ML-r²SCAN predicts that Ti3AlSe (Cmcm) has an Im ε_inter at ħω = 1 eV of 32.
ML-r²SCAN gives Co2GeS3 (#191) an Im ε_inter at ħω = 1 eV of 23.
ML-r²SCAN predicts that Na7Y14PdPt8Au (#160) has an Im ε_inter at ħω = 1 eV of 30.
ML-r²SCAN gives BaMg8PaSn16 (#160) an Im ε_inter at ħω = 1 eV of 58.
ML-r²SCAN gives YAl4Co25Ag2As4 (#225) an Im ε_inter at ħω = 1 eV of 44.
ML-r²SCAN predicts that Zr3NB (#63) has an Im ε_inter at ħω = 1 eV of 24.
ML-r²SCAN predicts that Hf2Ni2Cu3 (#12) has an Im ε_inter at ħω = 1 eV of 37.
ML-r²SCAN predicts that Y3Al2Si4 (#12) has an Im ε_inter at ħω = 1 eV of 35.
ML-r²SCAN gives Ti2Mn2Ir2AlGe (P-4m2) an Im ε_inter at ħω = 1 eV of 16.
ML-r²SCAN predicts that PtRh5Si6 (#71) has an Im ε_inter at ħω = 1 eV of 21.
ML-r²SCAN gives SrCa2PdIn6B2 (#166) an Im ε_inter at ħω = 1 eV of 38.
ML-r2SCAN+rVV10 predicts that arsenic (As) (#51) has an Im ε_inter at ħω = 1 eV of 14.